Predictions of a model fitted to DFT for known or invented materials (not first-principles results).

ML-r²SCAN run on AlZn₄La₅ (space group P4/mmm, no. 123) finished: interband ε2 (0.5 eV) = 35.8